Machine-learning estimates, not calculations

surrogate r2SCAN+rVV10 gives a V2GaC(0001) (P63/mmc)/PbTi3O7(001) (P21/m) junction (remark: this method failed a lab check: work of separation) a work of separation (WoS) of 2.98 J/m^2.
surrogate r2SCAN+rVV10 predicts that a LaMg3(111) (Fm-3m)/silver iodide (110) (F-43m) junction (remark: this method failed a lab check: work of separation) has a work of separation (WoS) of 1.65 J/m^2.
surrogate r2SCAN+rVV10 gives the interface between zinc(0001) and ditungsten boride (101) (CuAl2 structure) (remark: this method has passed no lab check, and failed one on pairs that react) an interfacial cleavage energy of 3.18 J/m^2.
surrogate r2SCAN+rVV10 gives a niobium arsenide (101) (I41md)/nickel(111) (Fm-3m) junction a work of separation (WoS) of 3.48 J/m^2.
surrogate r2SCAN+rVV10 predicts that a LaPb3(100) (Pm-3m)/strontium bismuth tantalate (100) (Cmc21) junction (remark: this method failed a lab check: work of separation) has a work of separation (WoS) of 1.83 J/m^2.
surrogate r2SCAN+rVV10 gives an yttrium disilicide (10-10) (P6/mmm)/strontium peroxide (001) (I4/mmm) junction (remark: this method failed a lab check: work of separation) a work of separation (WoS) of 2.73 J/m^2.
surrogate r2SCAN+rVV10 gives P63mc CdSe(0001)A on P63/mmc WS2(0001) a work of separation (WoS) of 0.24 J/m^2.
surrogate r2SCAN+rVV10 predicts that the interface between aluminum(001) and zirconia(001) (baddeleyite structure) (remark: this method failed a lab check: a work of adhesion's change between two substrates) has an interfacial cleavage energy of 1.31 J/m^2.
surrogate r2SCAN+rVV10 predicts that a SrPd2(100) (Fd-3m)/bismuth triiodide (01-12) (R-3) junction (remark: this method failed a lab check: work of separation) has a work of separation (WoS) of 1.74 J/m^2.
surrogate r2SCAN+rVV10 predicts that the interface between platinum(111) and tantalum hemicarbide (0001) (anti-CdI2 structure) (remark: this method has passed no lab check, and failed one on pairs that react) has an interfacial cleavage energy of 6.23 J/m^2.
surrogate r2SCAN+rVV10 gives a zirconium diboride (10-11) (P6/mmm)/thorium monophosphide (100) (Fm-3m) junction a work of separation (WoS) of 2.1 J/m^2.
surrogate r2SCAN+rVV10 predicts that Fm-3m Al(111) on Pm-3m TmIn3(100) has a work of separation (WoS) of 1.66 J/m^2.
surrogate r2SCAN+rVV10 predicts that the interface between rhodium(111) and aluminum fluoride (11−20) (rhombohedral trifluoride structure) (remark: this method failed a lab check: a work of adhesion's change between two substrates) has an interfacial cleavage energy of 0.3 J/m^2.
surrogate r2SCAN+rVV10 predicts that P21/c Sr2B2O5(100) on I-42d CuAlS2(101) has a work of separation (WoS) of 1.62 J/m^2.
surrogate r2SCAN+rVV10 gives an iron platinum (001) (P4/mmm)/NbIr(100) (P4/mmm) junction a work of separation (WoS) of 4.9 J/m^2.
surrogate r2SCAN+rVV10 predicts that an arsenic telluride (100) (C2/m)/gold(I) bromide (001) (P42/ncm) junction has a work of separation (WoS) of 0.18 J/m^2.
surrogate r2SCAN+rVV10 gives an erbium arsenide (100) (Fm-3m)/strontium selenide (100) (Fm-3m) junction (remark: this method failed a lab check: work of separation) a work of separation (WoS) of 0.53 J/m^2.
surrogate r2SCAN+rVV10 predicts that a TbMg(100) (Pm-3m)/bismuth tetratitanate (100) (C2/c) junction (remark: this method failed a lab check: work of separation) has a work of separation (WoS) of 2.96 J/m^2.
surrogate r2SCAN+rVV10 predicts that a molybdenum(110) (Im-3m)/gallium phosphide (111)A (F-43m) junction (remark: this method failed a lab check: work of separation) has a work of separation (WoS) of 2.7 J/m^2.
surrogate r2SCAN+rVV10 predicts that P63/mmc PdTe(10-11) on P63/mmc GaS(0001) (remark: this method failed a lab check: work of separation) has a work of separation (WoS) of 0.31 J/m^2.
surrogate r2SCAN+rVV10 gives Pmc21 AlGaN2(100) [wurtzite (11-20)] on C2221 Y3TaO7(010) a work of separation (WoS) of 1.62 J/m^2.
surrogate r2SCAN+rVV10 gives a zirconium(0001) (P63/mmc)/zinc germanium arsenide (100) (I-42d) junction (remark: this method failed a lab check: work of separation) a work of separation (WoS) of 2.92 J/m^2.
surrogate r2SCAN+rVV10 predicts that a diiron boride (101) (I4/mcm)/HgCdO2(100) (C2/m) junction (remark: this method failed a lab check: work of separation) has a work of separation (WoS) of 1.89 J/m^2.
surrogate r2SCAN+rVV10 gives a TbHg(110) (Pm-3m)/Ba3GeO(010) (Pnma) junction (remark: this method failed a lab check: work of separation) a work of separation (WoS) of 1.15 J/m^2.
surrogate r2SCAN+rVV10 gives Pm-3m ErMg(110) on Im-3m Na(111) a work of separation (WoS) of 0.86 J/m^2.
surrogate r2SCAN+rVV10 gives Cmc21 MoP2(010) on R-3m NaErS2(10-14) (remark: this method failed a lab check: work of separation) a work of separation (WoS) of 0.48 J/m^2.
surrogate r2SCAN+rVV10 predicts that a barium hydride (100) (Pnma)/silver copper sulfide (100) (Cmcm) junction has a work of separation (WoS) of 1.04 J/m^2.
surrogate r2SCAN+rVV10 gives the interface between platinum(111) and tantalum carbide (110) (rock salt structure) (remark: this method has passed no lab check, and failed one on pairs that react) an interfacial cleavage energy of 5.29 J/m^2.
surrogate r2SCAN+rVV10 gives an YCu5(10-10) (P6/mmm)/gold(110) (Fm-3m) junction a work of separation (WoS) of 3.33 J/m^2.
surrogate r2SCAN+rVV10 gives a zirconium dodecaboride (110) (Fm-3m)/RbErO2(10-14) (R-3m) junction (remark: this method failed a lab check: work of separation) a work of separation (WoS) of 1.63 J/m^2.
surrogate r2SCAN+rVV10 gives a copper(110) (Fm-3m)/magnesium diboride (10-10) (P6/mmm) junction a work of separation (WoS) of 4.02 J/m^2.
surrogate r2SCAN+rVV10 predicts that a Ni2In3(10-10) (P-3m1)/niobium gallium carbide (0001) (P63/mmc) junction has a work of separation (WoS) of 3.81 J/m^2.